Values estimated by a neural network for materials that may not exist (not simulated directly):

[ML-PBEsol+SOC] La4GaPd6Rh6 (P4/mmm): resistivity ρ at 300 K = 31 μΩ cm
[ML-r²SCAN+rVV10] Pb(111)/B-ended W2B(001) (CuAl2 type) interface (remark: this method failed a lab check): W_sep = 1.5 J/m^2